ML-DFT (r2SCAN) predicts that Sr3PtRh3 (Imm2) has a formation energy of -0.40 eV per atom.

ML-DFT (r2SCAN) gives the (10-10) surface of TiAs (P63/mmc) a work function of 4.48 eV.

ML-DFT (r2SCAN) predicts that NiSeO3 (Pbca) has a mean electron effective mass of 5.6 electron masses.

ML-r2SCAN with HSE06 band edges gives a Fe3Ga/6H-SiC (000-1) stack (remark: this method failed a lab check) an electron barrier of 1.11 eV.

ML-r2SCAN+rVV10 predicts that InSb (100) on top of Sb (01-15), lattice match 3 (remark: this method failed a lab check) has a work of separation of 0.64 J/m².

ML-DFT (r2SCAN) gives LuVSe2 (P4/mmm) a plasma frequency of 2.41 eV.

ML-r2SCAN+rVV10 predicts that rhombohedral InSe (0001) on top of YPO4 (100) (remark: this method failed a lab check) has a work of separation of 0.30 J/m².

ML-DFT (r2SCAN) predicts that a Rh3Se8/3C-SiC (110) stack has an interface energy of 1.91 J/m².

ML-hybrid DFT (HSE06) predicts that substitutional Al on the Si site (AlSi) in Ag2HgSiSe4 (I-4) (remark: further charges may be stable) has a transition level above valence band (0/-1) of 0.04 eV.

ML-DFT (r2SCAN) gives MgSnHgO4 (P1) a mean electron effective mass of 0.28 electron masses.

ML-r2SCAN+rVV10 predicts that MoH7C7N7 (I41/a) has a shear modulus of 6.9 GPa.

an ML model of the study of adsorption in HSE06 (starting from r2SCAN+rVV10's structures) gives Ta4InN3 (01-18) (R-3m) an adsorption energy of S by HSE06 of -2.35 eV.

ML-r2SCAN+rVV10 with HSE06 band edges predicts that 1L-SnS2 supported on Mo (110) (remark: this method failed a lab check) has an electron barrier of 0.98 eV.

ML-DFT (PBEsol) predicts that PaSn2Ge (Pmmm) has a predicted band gap of 0.00 eV.

ML-GW (G₀W₀@r2SCAN) gives Ac5C2Br9 (P-1) a predicted band gap of 3.07 eV.

ML-DFT (r2SCAN) predicts that Li2Y2PaS6 (C2/m) has a hole mass of 29.2 m_e.